{"compound": "KMg₄SbP₂", "space_group": "C2, monoclinic", "method": "ML-DFT (r2SCAN)", "shear elastic modulus [GPa]": 21.9}